Neural-network predictions for materials that may not exist (not calculations).

Compound	Symmetry	Theory	ion-clamped dielectric constant
tetragonal Ca$_2$BiCl	No. 141	ML-HSE06	6.9
rhombohedral BaCaMgAsN	No. 146	ML-HSE06	7.1
orthorhombic Rb$_5$Li$_5$Al$_2$Te$_8$	No. 59	ML-HSE06	4.4
hexagonal AgNbS$_2$	No. 194	ML-r2SCAN	15
monoclinic Ba(NH$_2$)$_2$	No. 14	ML-HSE06	3.0
triclinic RaAl$_2$O(BO$_3$)$_2$	No. 1	ML-PBE0	2.4
cubic Ba$_4$In$_6$O$_{12}$S	No. 217	ML-HSE06	3.3
Na6SbAsO6	Fmm2	ML-HSE06	2.9